formula, symmetry, system, theory, remark, result
AgTe3, "R-3m, no. 166", (10-14) surface plane, ML-r2SCAN+rVV10, -, work function 4.78 eV
amorphous Al1O1.29N0.14 on Si, -, -, ML-r2SCAN with hybrid band edges, a learned potential made the glass; this method failed a lab check, electron barrier 1.41 eV
Ba5Bi2O2, "Ima2, no. 46", (110) surface plane, ML-r2SCAN+rVV10, -, surface energy 0.57 J/m²
W3Lu–silica interface, -, -, ML-r²SCAN, a learned potential made the glass, unrelaxed work of separation 2.53 J/m²
amorphous Sb19Ga81, -, -, ML-r2SCAN+D3, a learned potential made the glass, formation energy -0.35 eV/atom
LaMg3InAs4, "P2/m, no. 10", -, ML-r2SCAN+rVV10, -, hole mass 0.57 m_e
ZnCuGe, "P42/mnm, no. 136", -, ML-r²SCAN, -, predicted band gap 0.00 eV
Sc in Ni at 750 K, -, -, ML-r²SCAN, -, free energy of segregation to grain boundaries -0.91 eV
hexagonal tantalum diboride (0001)/cubic Ti3AlN(111) junction, -, -, ML-r2SCAN+rVV10, this method failed a lab check, work of separation 6.23 J/m²
Sr3SnO5, C2/c, -, ML-r2SCAN+U+rVV10, -, predicted band gap 3.12 eV
LaHf–hafnium silicate interface, -, -, ML-r²SCAN, a learned potential made the glass, unrelaxed work of separation 2.45 J/m²
La2Au6AlGe, "C2/m, no. 12", -, ML-r²SCAN, -, plasma frequency 3.83 eV
CsScAs2Se7, "P21/m, no. 11", -, ML-HSE06, -, predicted band gap 1.55 eV
Sr7Ca3GeAs8, "Cc, no. 9", -, ML-HSE06, -, predicted band gap 1.16 eV
TiTa3C2, P21/c, -, ML-PBEsol, -, bulk modulus 244 GPa
Ba2SnTe4, P21/m, -, ML-r2SCAN+rVV10, without LO-TO splitting, highest zone-center phonon frequency 196 cm⁻¹